monolayer GeS on RuO2(110)
functional: ML-r2SCAN+rVV10 with HSE06 band edges
remark: this method failed a lab check
electron barrier height: 1.5 eV

Co3P (space group Fm-3m), (331) surface
functional: ML-RPBE
RPBE-calculated hydrogen adsorption energy ΔE_H*: -0.5 eV

BaPb on amorphous Al2O3
functional: ML-DFT-r2SCAN
remark: a learned potential made the glass
unrelaxed interfacial separation energy per unit area: 1.6 J/m^2

a-(HfO2)0.726(Lu2O3)0.185(Al2O3)0.089
functional: ML-DFT-r2SCAN
remark: a learned potential made the glass
static dielectric constant: 16

Mg3ZnS4 (space group P-43m), V on Mg's site
functional: ML-DD-RSH-CAM
remark: further charges may be stable
charge-state transition level (0/+) referenced to the VBM: 2.8 eV

a-Al10Ge32Te44S14 (at.%)
functional: ML-r2SCAN+rVV10
remark: a learned potential made the glass
formation energy per atom: -0.2 eV per atom

Tl2As6S9O9 (space group R-3)
functional: ML-r2SCAN+U
E_f: -0.7 eV per atom

(100) WP2O7 surface (space group P2_1)
functional: ML-r2SCAN+U+rVV10
surface energy γ: 1.0 J/m^2

K2B2Te7 (space group C2/c)
functional: ML-DFT-r2SCAN
bulk modulus: 14 GPa

Bi2FrCl7 (space group Cmmm)
functional: ML-r2SCAN+rVV10
m_h*: 0.4 m_0

a-La0.71Si0.29O0.706N0.626
functional: ML-DFT-r2SCAN
remark: a learned potential made the glass
static dielectric constant: 24

Zr2IrF11 (space group Ibam)
functional: ML-r2SCAN+U
estimated E_gap: 2.5 eV

FeGeO4H (space group Pm)
functional: ML-r2SCAN+U
clamped-ion dielectric permittivity ε(∞): 4.5

In2PdMg3 (space group Pmmm)
functional: ML-DFT-r2SCAN
modulus of elasticity in shear: 21 GPa

Cd2PrKS4 (space group P1)
functional: ML-DFT-r2SCAN
remark: 4f levels left out
estimated E_gap: 2.3 eV

a-Al0.58Si0.34La0.08O1.174N0.331
functional: ML-r2SCAN+rVV10
remark: a learned potential made the glass
mass density (ρ): 3.3 g/cm3

Pd3Co2Zn4ScZr3 (space group Amm2)
functional: ML-DFT-r2SCAN
modulus of elasticity in shear: 45 GPa

MoSr7Cu16Si8Se24Te8 (space group Cm)
functional: ML-HSEsol
estimated E_gap: 1.1 eV

(01-15) Sc2GeSb surface (space group R-3m)
functional: ML-RPBE
RPBE-calculated nitrogen adsorption energy ΔE_N*: -0.6 eV

RuFrF6 (space group R-3m), point defect F_{i}, at the defect's most favorable μ limit
functional: ML-r2SCAN with HSE06 band edges
remark: further charges may be stable
formation energy with the Fermi level at midgap: 1.8 eV

(101) BeCu3S4 surface (space group I-42m)
functional: ML-DFT-r2SCAN
work function φ: 6.0 eV

SrPtSb-type PtBaAs, barium diffusion via vacancies, path: the easiest
functional: ML-r2SCAN+rVV10 on a learned potential's paths
migration energy: 1.6 eV

Zn(0001) on CaO(110) (rock salt structure)
functional: ML-r2SCAN+rVV10 with HSE06 band edges
electron barrier height: 1.9 eV

C2H8N10 (space group P21/c)
functional: ML-DFT-HSE06
estimated E_gap: 5.4 eV